Estimated by a model fitted to DFT

1. ThIr5 (0001)/V3S (101) junction: ML-predicted r2SCAN+rVV10 W_sep 5.11 J m-2
2. Mo3Te4 (10-11)/Sr2Ge (100) junction: ML-predicted r2SCAN+rVV10 (remark: this method failed a lab check: work of separation) W_sep 1.29 J m-2